ML estimates for possibly hypothetical materials (not calculations).

ML-r2SCAN predicts that Ta$_{3}$Nb$_{3}$AlB$_{16}$As [P1] has a plasma frequency of 4.48 eV.
ML-r2SCAN predicts that the Rb$_{3}$La$_{2}$AuS$_{4}$ (100) surface [P2$_{1}$/m] has an ionization potential of 3.01 eV.
ML-r2SCAN+rVV10 predicts that Sn$_{8}$Te$_{7}$O [R3m] has a shear modulus of 19.1 GPa.
ML-r2SCAN predicts that Mg$_{3}$Fe$_{3}$Ir$_{2}$Pt$_{4}$ [P3m1] has a plasma frequency of 3.89 eV.
ML-r2SCAN gives ordered ZnTe$_{0.75}$S$_{0.25}$ [I4$_{1}$/amd] a mean electron mass of 0.175 electron masses.
ML-r2SCAN+rVV10 predicts that Ta$_{20}$H$_{10}$F$_{2}$Na$_{2}$O$_{2}$ [P-1] has an estimated band gap of 0.00 eV.
ML-r2SCAN gives a TaSi$_{3}$ gate on amorphous HfO$_{2}$ (remark: a learned potential made the glass) a unrelaxed work of separation of 1.76 J/m².
ML-HSE06+SOC predicts that Al0.0625Ga0.9375As0.5625Sb0.4375/ZnSe on GaAs(001) (remark: this method failed a lab check) has a hole barrier from the first layer into the second of 1.51 eV.